{"formula": "Ho2Sn4CN6", "sg": "P2_1/c", "xc": "ML-r2SCAN shifted to the HSE06 gap", "Δn at 589 nm": 0.105}
{"formula": "C8H14N4O4", "sg": "P-1", "xc": "ML-r2SCAN+rVV10 shifted to the HSE06 gap", "Δn at 589 nm": 0.39}